# Values estimated by a neural network for known or invented materials

formula & space group & system & method & result \\
\hline
(11-20) TaMg$_{3}$O$_{6}$ surface & R3m & - & ML-RPBE & Cl adsorption energy (RPBE) -0.24 eV \\
CsPb12 & I4/mmm & (103) surface & ML-r²SCAN & ΔE_F* (r2SCAN) -0.99 eV \\
(10-10) Ga$_{2}$V$_{4}$C$_{3}$ surface & P6$_{3}$/mmc & - & an ML model of the study of adsorption in HSE06+D4 (starting from r2SCAN's structures) & adsorption energy ΔE_O calculated with HSE06+D4 -1.16 eV \\
(11-1) HfRhSr$_{2}$O$_{6}$ surface & P2$_{1}$/c & - & ML-RPBE & O adsorption energy (RPBE) 1.52 eV \\
(211) Al$_{2}$Cu$_{2}$Ca surface & I4/mmm & - & an ML model of the study of adsorption in HSE06+D4 (starting from r2SCAN's structures) & adsorption energy ΔE_H calculated with HSE06+D4 -0.59 eV \\
(110) Cr$_{5}$Ta$_{4}$ surface & I4/mmm & - & ML-RPBE & H adsorption energy (RPBE) -0.86 eV \\
(210) Ni$_{3}$TiZr$_{2}$Ge$_{3}$ surface & Fm-3m & - & ML-r²SCAN & r2SCAN-calculated adsorption energy E$_{ads}$ for H$_{2}$O -1.19 eV \\
(120) NiCoP surface & Amm2 & - & ML-r²SCAN & r2SCAN-calculated adsorption energy E$_{ads}$ for NH$_{3}$ -1.16 eV \\
(01-1) RbCs$_{6}$SiAs$_{7}$S$_{15}$ surface & P1 & - & an ML model of the study of adsorption in HSE06 (starting from r2SCAN+rVV10's structures) & HSE06 adsorption energy of H 0.50 eV \\
(10-17) Hf$_{3}$N$_{2}$ surface & R-3c & - & ML-RPBE & energy of adsorption of CO (GGA-RPBE) -2.82 eV \\
(100) Pt$_{6}$La$_{4}$O$_{19}$ surface & I23 & - & ML-r²SCAN & r2SCAN-calculated adsorption energy E$_{ads}$ for CH$_{3}$ -0.78 eV \\
(001) PdIrNi6 surface & P4/mmm & - & ML-BEEF-vdW, on RPBE's structures & E$_{ads}$(N) from BEEF-vdW -0.28 eV \\
AlZr7N8 & Fm-3m & (331) surface & ML-BEEF-vdW, on RPBE's structures & E$_{ads}$(H) from BEEF-vdW -0.73 eV \\
Nb12NiRh3 & Pm & (001) surface & ML-RPBE & N adsorption energy (RPBE) -2.11 eV \\
(0001) Co$_{6}$Ca$_{4}$Ra$_{2}$Br$_{3}$ surface & P-6m2 & - & ML-r²SCAN & r2SCAN-calculated adsorption energy E$_{ads}$ for H$_{2}$O -0.71 eV \\
(331) ZnCu$_{2}$Ga surface & Fm-3m & - & an ML model of the study of adsorption in HSE06+D4 (starting from r2SCAN's structures) & HSE06-D4 adsorption energy of OH -0.15 eV \\
(10-11) Pt$_{3}$O$_{2}$ surface & R32 & - & ML-RPBE & H adsorption energy (RPBE) -0.61 eV \\
(11-2) barium zirconate surface & C2/m & - & ML-RPBE & Cl adsorption energy (RPBE) 0.04 eV \\
(103) Cu$_{3}$Pd$_{4}$Ge surface & I4/mmm & - & an ML model of the study of adsorption in HSE06 (starting from r2SCAN's structures) & HSE06 adsorption energy of H -0.47 eV \\
(111) AlZnFe$_{4}$ surface & Cmcm & - & an ML model of the study of adsorption in HSE06 (starting from r2SCAN's structures) & ΔE$_{ads}$(H$_{2}$O) at the HSE06 level -0.61 eV \\
(11-20) ZnNi$_{6}$Ta surface & P-6m2 & - & ML-RPBE & C adsorption energy (RPBE) 1.94 eV \\
TiPO4 & Cmmm & (010) surface & an ML model of the study of adsorption in HSE06+D4 (starting from r2SCAN+rVV10's structures) & HSE06-D4 adsorption energy of CO -0.38 eV \\
(110) YSr$_{2}$SbO$_{6}$ surface & Fm-3m & - & ML-RPBE & H adsorption energy (RPBE) -0.66 eV \\
(1-13) Sn$_{2}$Fe$_{2}$In$_{5}$V$_{5}$ surface & P1 & - & an ML model of the study of adsorption in HSE06 (starting from r2SCAN's structures) & ΔE$_{ads}$(OH) at the HSE06 level -1.23 eV \\
(22-1) La$_{2}$C$_{2}$S surface & C2/c & - & ML-RPBE & H adsorption energy (RPBE) -0.05 eV \\
(101) CdMg$_{3}$Te$_{4}$ surface & C2/c & - & an ML model of the study of adsorption in HSE06+D4 (starting from r2SCAN's structures) & adsorption energy ΔE_S calculated with HSE06+D4 0.19 eV \\
La6Ni3Ag4Au2 & P3 & (01-12) surface & ML-r²SCAN & ΔE_S* (r2SCAN) -3.22 eV \\
(010) Ba$_{3}$O$_{2}$Te surface & Immm & - & an ML model of the study of adsorption in HSE06+D4 (starting from r2SCAN's structures) & HSE06-D4 adsorption energy of OH 0.54 eV \\
(100) PtSr$_{2}$Ge$_{2}$ surface & Immm & - & ML-BEEF-vdW, on RPBE's structures & E$_{ads}$(O) from BEEF-vdW -1.55 eV \\
(010) FeGaNb surface & Cmcm & - & ML-RPBE & H adsorption energy (RPBE) -0.29 eV \\
(10-10) MgSnBa$_{2}$ surface & P6$_{3}$/mmc & - & ML-RPBE & N adsorption energy (RPBE) -0.41 eV \\
(010) TiSnP$_{3}$Ru$_{2}$Au$_{3}$ surface & Cmc2$_{1}$ & - & ML-RPBE & O adsorption energy (RPBE) 1.66 eV \\